{"formula": "Mg3Ba/a-Al2O3 gate stack, with 4.5 O/nm² at the interface", "xc": "ML-r²SCAN", "remark": "a learned potential made the glass", "work per unit area to separate the interface without relaxation [J m⁻²]": 2.25}
{"formula": "Tl3Mn/a-ZrO2 gate stack", "xc": "ML-r²SCAN", "remark": "a learned potential made the glass", "work per unit area to separate the interface without relaxation [J m⁻²]": 0.39}
{"formula": "crystalline RuNi/a-HfSiO4 gate stack, with 4.5 O/nm² at the interface", "xc": "ML-r²SCAN", "remark": "a learned potential made the glass", "work per unit area to separate the interface without relaxation [J m⁻²]": 1.12}
{"formula": "RuMo/a-ZrO2 gate stack", "xc": "ML-r²SCAN", "remark": "a learned potential made the glass", "work per unit area to separate the interface without relaxation [J m⁻²]": 2.72}
{"formula": "V3Sn/a-Al2O3 gate stack", "xc": "ML-r²SCAN", "remark": "a learned potential made the glass", "work per unit area to separate the interface without relaxation [J m⁻²]": 0.81}
{"formula": "Ni3Ga/a-ZrO2 gate stack, with 7 O/nm² at the interface", "xc": "ML-r²SCAN", "remark": "a learned potential made the glass", "work per unit area to separate the interface without relaxation [J m⁻²]": 2.87}
{"formula": "NiTi/a-ZrO2 gate stack", "xc": "ML-r²SCAN", "remark": "a learned potential made the glass", "work per unit area to separate the interface without relaxation [J m⁻²]": 3.72}
{"formula": "Pt3Sr/a-Al2O3 gate stack", "xc": "ML-r²SCAN", "remark": "a learned potential made the glass", "work per unit area to separate the interface without relaxation [J m⁻²]": 1.54}
{"formula": "crystalline MgN/a-HfSiO4 gate stack, with 7 O/nm² at the interface", "xc": "ML-r²SCAN", "remark": "a learned potential made the glass", "work per unit area to separate the interface without relaxation [J m⁻²]": 2.65}
{"formula": "AuTc on amorphous HfO2", "xc": "ML-r²SCAN", "remark": "a learned potential made the glass", "work per unit area to separate the interface without relaxation [J m⁻²]": 0.78}
{"formula": "crystalline W3ScN4 on amorphous ZrO2 with 2 O/nm² between them", "xc": "ML-r²SCAN", "remark": "a learned potential made the glass", "work per unit area to separate the interface without relaxation [J m⁻²]": 3.91}
{"formula": "crystalline Ti3Mg/a-HfSiO4 gate stack", "xc": "ML-r²SCAN", "remark": "a learned potential made the glass", "work per unit area to separate the interface without relaxation [J m⁻²]": 3.03}
{"formula": "Au3Ag/a-ZrO2 gate stack", "xc": "ML-r²SCAN", "remark": "a learned potential made the glass", "work per unit area to separate the interface without relaxation [J m⁻²]": 0.57}
{"formula": "crystalline V3Hf/a-SiO2 gate stack", "xc": "ML-r²SCAN", "remark": "a learned potential made the glass", "work per unit area to separate the interface without relaxation [J m⁻²]": 3.13}
{"formula": "Tc3Rh on amorphous HfO2", "xc": "ML-r²SCAN", "remark": "a learned potential made the glass", "work per unit area to separate the interface without relaxation [J m⁻²]": 2.33}
{"formula": "Sb3La/a-ZrO2 gate stack", "xc": "ML-r²SCAN", "remark": "a learned potential made the glass", "work per unit area to separate the interface without relaxation [J m⁻²]": 1.45}
{"formula": "iron palladium/a-HfO2 gate stack, with 7 O/nm² at the interface", "xc": "ML-r²SCAN", "remark": "a learned potential made the glass", "work per unit area to separate the interface without relaxation [J m⁻²]": 2.71}
{"formula": "CAg/a-Al2O3 gate stack", "xc": "ML-r²SCAN", "remark": "a learned potential made the glass", "work per unit area to separate the interface without relaxation [J m⁻²]": 0.80}
{"formula": "Si on amorphous Al2O3", "xc": "ML-r²SCAN", "remark": "a learned potential made the glass", "work per unit area to separate the interface without relaxation [J m⁻²]": 1.81}
{"formula": "HfAl on amorphous ZrO2", "xc": "ML-r²SCAN", "remark": "a learned potential made the glass", "work per unit area to separate the interface without relaxation [J m⁻²]": 3.22}
{"formula": "BiTi/a-ZrO2 gate stack", "xc": "ML-r²SCAN", "remark": "a learned potential made the glass", "work per unit area to separate the interface without relaxation [J m⁻²]": 1.41}
{"formula": "Ag3W on amorphous SiO2", "xc": "ML-r²SCAN", "remark": "a learned potential made the glass", "work per unit area to separate the interface without relaxation [J m⁻²]": 0.21}
{"formula": "In3Ni on amorphous SiO2", "xc": "ML-r²SCAN", "remark": "a learned potential made the glass", "work per unit area to separate the interface without relaxation [J m⁻²]": 0.04}
{"formula": "CoPb on amorphous HfO2 with 4.5 O/nm² between them", "xc": "ML-r²SCAN", "remark": "a learned potential made the glass", "work per unit area to separate the interface without relaxation [J m⁻²]": 1.66}